Predictions of a model fitted to DFT for known or invented materials (not first-principles results):

With ML-r²SCAN+rVV10, we obtain for the (111) face of strontium calcium indium phosphide (Sr₂CaIn₂P₄) (C2/m) (from the bulk band edges) an IP of 3.74 eV.
With ML-hybrid DFT (HSE06), we obtain for the (013) face of copper zirconium fluoride (Cu₂ZrF₈) (I222) (from the bulk band edges) an IP of 10.31 eV.